ML-DFT-HSE06 predicts that Cr on V's site in V2O5 in C2/m (remark: further charges may be stable) has a transition level above valence band (0/-1) of 2.3 eV.
ML-r²SCAN+U gives CaNiTi(GaO4)3 in R3c an estimated band gap of 0.4 eV.
ML-DFT-r2SCAN predicts that a solid solution of zinc in nickel at a temperature of 750 K has a free energy of segregation to grain boundaries of -0.2 eV.
ML-r²SCAN+rVV10 predicts that W5H9Br4FeN2 in P21 has a mean electron effective mass of 12 electron masses.